Learned estimates of DFT results

Within ML-r²SCAN, rhombohedral In<sub>2</sub>ScY<sub>4</sub> [R-3m, #166] is found to have an imaginary part of the interband dielectric function at 2 eV of 15.4.
Pd8Bi2P [P4/mmm] was studied in ML-r²SCAN, where its imaginary part of the interband dielectric function at 2 eV equals 26.5.
hexagonal Zn<sub>9</sub>Ni<sub>2</sub>Ba [P6<sub>3</sub>mc, #186] was studied in ML-r²SCAN, where its imaginary part of the interband dielectric function at 2 eV equals 22.6.
Within ML-r2SCAN+U, trigonal PtFeZnO<sub>6</sub> [P312, #149] is found to have an imaginary part of the interband dielectric function at 2 eV of 3.78.
Within ML-r²SCAN, cubic PtNi<sub>6</sub>Ba<sub>12</sub> [Im-3, #204] is found to have an imaginary part of the interband dielectric function at 2 eV of 12.6.
monoclinic AlPdSb<sub>4</sub> [P2<sub>1</sub>/c, #14] was studied in ML-r²SCAN, where its imaginary part of the interband dielectric function at 2 eV equals 30.4.
Within ML-r²SCAN, cubic Ti<sub>4</sub>AgSe<sub>8</sub> [F-43m, #216] is found to have an imaginary part of the interband dielectric function at 2 eV of 8.1.
rhombohedral FNi<sub>2</sub>Pd [R-3m, #166] was studied in ML-r²SCAN, where its imaginary part of the interband dielectric function at 2 eV equals 14.3.
hexagonal ScTb<sub>2</sub> [P6<sub>3</sub>/m, #176] was studied in ML-r²SCAN, where its imaginary part of the interband dielectric function at 2 eV equals 21.2.
Within ML-r²SCAN, tetragonal HoMgLaGe<sub>2</sub> [I-4m2, #119] is found to have an imaginary part of the interband dielectric function at 2 eV of 18.1.
orthorhombic Ni<sub>2</sub>Al<sub>4</sub>HfY [Fmm2, #42] was studied in ML-r²SCAN, where its imaginary part of the interband dielectric function at 2 eV equals 21.9.
orthorhombic Zn<sub>4</sub>Y<sub>3</sub>Ca<sub>2</sub> [Fmmm, #69] was studied in ML-r²SCAN, where its imaginary part of the interband dielectric function at 2 eV equals 12.4.